1. Sc2MgN in P63/mmc, (0001) surface: an ML model of the study of adsorption in HSE06 (starting from r2SCAN's structures) CO adsorption energy (HSE06) -2.81 eV
2. crystalline HfZn/amorphous HfO2 stack, with 7 O/nm² at the interface: ML-r2SCAN (remark: a learned potential made the glass; this method failed a lab check) WF_eff 3.72 eV
3. amorphous calcium silicon zirconium oxynitride (Ca0.48Si0.48Zr0.04O0.652N0.578): ML-r2SCAN (remark: a learned potential made the glass) total dielectric constant (electronic + ionic) 11.9
4. Ir4Cu2Ag(1 0 0) surface in Pnma: an ML model of the study of adsorption in HSE06+D4 (starting from r2SCAN's structures) energy of adsorption of sulfur from D4-corrected HSE06 -1.70 eV
5. Nb2MoAl(0 0 1) surface in P42/mmc: ML-r2SCAN γ_surf 2.39 J m-2
6. crystalline Pd3Hf/amorphous HfO2 stack, with 2 O/nm² at the interface: ML-r2SCAN (remark: a learned potential made the glass; this method failed a lab check) WF_eff 4.29 eV
7. Hf6PtAu in Pm-3: ML-r2SCAN bulk modulus 142 GPa
8. MgAl2C2 in P-3m1, Li_{Mg}: ML-DD-RSH-CAM (remark: further charges may be stable) (0/-) thermodynamic transition level above the valence band edge 0.00 eV
9. ZrIr3/Si(110), with Cl segregation: ML-r2SCAN with HSE06 band edges (remark: this method failed a lab check) φBn 0.50 eV
10. MgY3O2N2 in R-3m: ML-r2SCAN estimated Eg 0.00 eV
11. Rb3HClF in P21/m: ML-r2SCAN and r2SCAN+rVV10 static relative permittivity 5.47
12. Sc4Zn2InGa(01-12) surface in R-3m: ML-r2SCAN E_vac − EF 3.64 eV
13. SnNb2O6 (tin niobate) in C2/c, B_{O}: ML-HSE06 (remark: further charges may be stable) (0/-) thermodynamic transition level above the valence band edge 1.41 eV
14. junction between AlAs and ZnSe0.375Te0.625, (110) orientation, at the in-plane lattice constant of GaAs: ML-HSE06 with spin–orbit coupling (remark: this method failed a lab check) barrier height for electrons going from AlAs to ZnSe0.375Te0.625 0.22 eV
15. Sn3N4 (tritin tetranitride) in Fd-3m, Ge_{N}: ML-HSE06 (remark: further charges may be stable) (+/0) thermodynamic transition level above the valence band edge 1.55 eV
16. RbP4N7 in Pnma: ML-HSE06 estimated Eg 5.39 eV